# A fitted model's guesses (not calculations)

With ML-DFT (r2SCAN), we obtain for Nb1 Sb1 Zr1 (Pnma, orthorhombic) a bulk elastic modulus of 140 GPa.
Calculations on amorphous 68.4SiO2–31.6Y2O3 (mol%) with ML-DFT (r2SCAN) (remark: a learned potential made the glass) yield a predicted energy gap including band tails of 4.65 eV.